Approximate values from a learned model for real and hypothetical materials:

When amorphous Hf0.6Ta0.4O2.2/4H-SiC is calculated with ML-r2SCAN with hybrid band edges (remark: a learned potential made the glass; this method failed a lab check), the ΔEc (barrier for electrons) is 0.58 eV.
We ran ML-r2SCAN with hybrid band edges on amorphous GaO1.29N0.14/AlGaAs2 (remark: a learned potential made the glass; this method failed a lab check) and found that its ΔEc (barrier for electrons) is -0.88 eV.
We ran ML-r2SCAN with hybrid band edges on amorphous ErPrO3/4H-SiC (remark: a learned potential made the glass; this method failed a lab check; 4f levels left out) and found that its ΔEc (barrier for electrons) is -0.14 eV.
We ran ML-r2SCAN with hybrid band edges on amorphous Er0.7Zr0.3O1.65 on GaN (remark: a learned potential made the glass; this method failed a lab check; 4f levels left out) and found that its ΔEc (barrier for electrons) is 1.49 eV.
When amorphous Ta0.9Si0.1O2.45/Ge7Sn is calculated with ML-r2SCAN with hybrid band edges (remark: a learned potential made the glass; this method failed a lab check), the ΔEc (barrier for electrons) is 2.01 eV.
When amorphous GaTmO3/1L-WS2 is calculated with ML-r2SCAN with hybrid band edges (remark: a learned potential made the glass; this method failed a lab check; 4f levels left out), the ΔEc (barrier for electrons) is 1.48 eV.
When amorphous Si2Ta2O9 on monolayer WSe2 is calculated with ML-r2SCAN with hybrid band edges (remark: a learned potential made the glass; this method failed a lab check), the ΔEc (barrier for electrons) is 0.55 eV.
When amorphous Ti0.7Hf0.3O1.71N0.19 on SiGe3 is calculated with ML-r2SCAN with hybrid band edges (remark: a learned potential made the glass; this method failed a lab check), the ΔEc (barrier for electrons) is 0.84 eV.
We ran ML-r2SCAN with hybrid band edges on amorphous Si0.8Sr0.2O1.8/1L-MoS2 (remark: a learned potential made the glass; this method failed a lab check) and found that its ΔEc (barrier for electrons) is 2.98 eV.
We ran ML-r2SCAN with hybrid band edges on amorphous Mg0.5Y0.5O1.07N0.12/InP (remark: a learned potential made the glass; this method failed a lab check) and found that its ΔEc (barrier for electrons) is 2.07 eV.
When amorphous Ge0.9Ga0.1O1.95/InGaAs2 is calculated with ML-r2SCAN with hybrid band edges (remark: a learned potential made the glass; this method failed a lab check), the ΔEc (barrier for electrons) is 1.61 eV.
When amorphous Ti0.7Ta0.3O2.15 on GaN is calculated with ML-r2SCAN with hybrid band edges (remark: a learned potential made the glass; this method failed a lab check), the ΔEc (barrier for electrons) is 0.80 eV.
We ran ML-r2SCAN with hybrid band edges on amorphous Hf0.7La0.3O1.85/Ga2AsSb (remark: a learned potential made the glass; this method failed a lab check) and found that its ΔEc (barrier for electrons) is 2.57 eV.
We ran ML-r2SCAN with hybrid band edges on amorphous B0.8Hf0.2O1.6/1L-WS2 (remark: a learned potential made the glass; this method failed a lab check) and found that its ΔEc (barrier for electrons) is 2.69 eV.
When amorphous Ga0.5Ti0.5O1.07N0.46/In2AsP is calculated with ML-r2SCAN with hybrid band edges (remark: a learned potential made the glass; this method failed a lab check), the ΔEc (barrier for electrons) is 1.60 eV.
When amorphous P2O5/Ga2AsP is calculated with ML-r2SCAN with hybrid band edges (remark: a learned potential made the glass; this method failed a lab check), the ΔEc (barrier for electrons) is 3.59 eV.
When amorphous NbScO4/GaN is calculated with ML-r2SCAN with hybrid band edges (remark: a learned potential made the glass; this method failed a lab check), the ΔEc (barrier for electrons) is 1.12 eV.
We ran ML-r2SCAN with hybrid band edges on amorphous Zn0.6Zr0.4O1.4 on Si (remark: a learned potential made the glass; this method failed a lab check) and found that its ΔEc (barrier for electrons) is 0.46 eV.
When amorphous B0.7La0.3O1.09N0.27 on 4H-SiC is calculated with ML-r2SCAN with hybrid band edges (remark: a learned potential made the glass; this method failed a lab check), the ΔEc (barrier for electrons) is 1.81 eV.
We ran ML-r2SCAN with hybrid band edges on amorphous Si0.8La0.2O1.9/GaN (remark: a learned potential made the glass; this method failed a lab check) and found that its ΔEc (barrier for electrons) is 3.59 eV.
We ran ML-r2SCAN with hybrid band edges on amorphous Hf0.7Ta0.3O2.15/Ge (remark: a learned potential made the glass; this method failed a lab check) and found that its ΔEc (barrier for electrons) is 2.29 eV.
When amorphous Hf0.6Ga0.4O1.1N0.47/4H-SiC is calculated with ML-r2SCAN with hybrid band edges (remark: a learned potential made the glass; this method failed a lab check), the ΔEc (barrier for electrons) is 0.10 eV.
When amorphous Si0.9Ba0.1O1.9/4H-SiC is calculated with ML-r2SCAN with hybrid band edges (remark: a learned potential made the glass; this method failed a lab check), the ΔEc (barrier for electrons) is 2.67 eV.
We ran ML-r2SCAN with hybrid band edges on amorphous ZnO/GaAs (remark: a learned potential made the glass; this method failed a lab check) and found that its ΔEc (barrier for electrons) is -0.55 eV.